Estimates, from a fitted model

Columns: ML-estimated Debye temperature Θ_D [K]; ML-estimated formation enthalpy [eV per atom]
Ti3SiGe2C2: 569, -0.62
intermetallic Er6MgBi2: 193, -0.56
FeSbNi2: 240, -0.17
Gd0.53Y0.47VO4 (I41/amd): 421, -3.17
GdIr2Ge2 (gadolinium iridium germanide): 252, -0.81
NbHgS (niobium mercury sulfide): 203, -0.65
YRhGe (yttrium rhodium germanide): 342, -1.01
LaRhSb0.5Sn0.5: 232, -0.96
Fe0.25Co0.75Si (iron cobalt silicide): 620, -0.47
intermetallic EuAl: 233, -0.41
Pb0.31Sn0.3O0.7As0.69: 219, -0.91
MoIrSi (molybdenum iridium silicide): 391, -0.53
Bi1.97Y0.03Rh3.5S2 (bismuth yttrium rhodium sulfide): 203, -0.40
Ca2CoSr2As2S2: 275, -1.56
CaZn2Cd9Sb8 (calcium zinc cadmium antimonide): 169, -0.19
intermetallic CeMn3Cu2Sn5: 270, -0.24
intermetallic TbCr4Ga8: 372, -0.25
hexagonal Ti3InSiGa (P6_3/mmc, #194): 416, -0.54
BaCu0.8Ag0.2As (barium copper silver arsenide): 259, -0.84
Ce5Si2Sb2: 220, -0.98
Mg20Mo4Te (magnesium molybdenum telluride): 340, -0.03
intermetallic BaCrFeAu2: 166, -0.23
NiRuVSi: 353, -0.48
V0.82Nb0.18: 335, -0.06